Estimated by a model fitted to DFT

* diamond cubic Si in Fd-3m, complex of the Sb-on-Si substitution and an extra Fe atom between lattice sites at nearest-neighbour separation: ML-predicted HSE06 binding energy evaluated at the conduction band's bottom 0 eV
* rutile GeO2 in P42/mnm, Al on Ge's site next to Na on Ge's site: estimated HSE06 neutral binding energy 1.12 eV
* monoclinic ZrO2 in P21/c, complex of substitutional Ti on the Zr site and an extra Ni atom between lattice sites at nearest-neighbour separation: ML-predicted HSE06 (remark: shallow levels aren't counted) location of ε(+3/+2) above the valence band edge 0.88 eV
* α-Al2O3, In_Al substitutional defect immediately neighbouring the Ni-on-Al substitution: ML-estimated HSE06 binding energy in the neutral charge state 0.08 eV
* zinc-blende GaAs, O at a site normally held by As paired with Zr on the Ga sublattice at nearest-neighbour distance: ML-predicted HSE06 (remark: shallow levels aren't counted) transition level above valence band (+2/0) 0.44 eV
* 4H-SiC in P63mc, C occupying one Si site as a nearest neighbour of Pt at a site normally held by Si: estimated HSE06 (remark: shallow levels aren't counted) location of ε(-2/-3) above the valence band edge 3.03 eV
* hafnium(IV) oxide in Pca21, native oxygen interstitial adjacent to a vanadium interstitial: estimated HSE06 binding energy E_b (O_i′′ + vanadium_i× → (O_i-vanadium_i)′′, isolated defects minus complex) 0.4 eV
* wurtzite AlN, one Sr atom in place of a host Al atom and a single H interstitial side by side: surrogate HSE06 (remark: shallow levels aren't counted) 0/-2 charge-state transition energy above the VBM 4.19 eV
* wurtzite GaN, complex of an interstitial C atom and substitutional Sc on the Ga site at nearest-neighbour separation: surrogate HSE06 defect-pair binding energy for Sc_Ga(0) + C_i(+1) → Sc_Ga–C_i(+1) 0.34 eV
* HfZrO4 in Pc, Ga_Hf-I_O pair, an ordered alloy: ML-HSE06 binding energy (positive if they attract) (Ga_Hf(-1) + I_O(+1) → Ga_Hf–I_O(0)) 1.48 eV
* InGaZnO4 in P2/m, nearest-neighbor pair of an Y atom occupying a Ga site and a P_Zn substitution, an ordered alloy: ML-estimated HSE06 stabilization energy of the pair in P_Zn(+3) + Y_Ga(0) → P_Zn–Y_Ga(+3) 0.23 eV
* bixbyite In2O3, nearest-neighbor pair of a Sb atom occupying an In site and a C atom occupying an O site: estimated HSE06 (remark: shallow levels aren't counted) +8/+6 transition level relative to the CBM (downward) 1.95 eV